Within ML-r2SCAN meta-GGA, amorphous B–Ba–Al–O (19.1 at.% B, 12.3 at.% Ba, 11 at.% Al and 57.5 at.% O) (remark: a learned potential made the glass) is found to have a static relative permittivity ε_r of 8.6. amorphous Te43Si34Ba23 oxide was studied in ML-r2SCAN meta-GGA (remark: a learned potential made the glass), where its static relative permittivity ε_r equals 12.1. amorphous Zn–Zr–In–O (28.1 at.% Zn, 8.8 at.% Zr, 7 at.% In and 56.1 at.% O) was studied in ML-r2SCAN meta-GGA (remark: a learned potential made the glass), where its static relative permittivity ε_r equals 16.2. Within ML-r2SCAN meta-GGA, amorphous BiSiSb (atomic ratio Bi:Si:Sb = 20:13:67) (remark: a learned potential made the glass) is found to have a static relative permittivity ε_r of 33.5.